Machine-learning estimates, not calculations

Compound  Symmetry  Case  Method  Migration barrier [eV]
bixbyite Sc2O3  Ia-3, No. 206  V_Sc-mediated Cd_Sc diffusion, net charge -4  ML-estimated r2SCAN meta-GGA  2.37
fcc Ag  Fm-3m, No. 225  V_Ag-mediated Nb_Ag diffusion  ML-r2SCAN meta-GGA  0.65
ZnTe  F-43m  Au migration by the interstitial mechanism, zinc-blende, charge +1  ML-r2SCAN meta-GGA  0.38
diamond-cubic Si  Fd-3m, No. 227  Fe_i diffusion, doubly positive  surrogate r2SCAN meta-GGA  0.77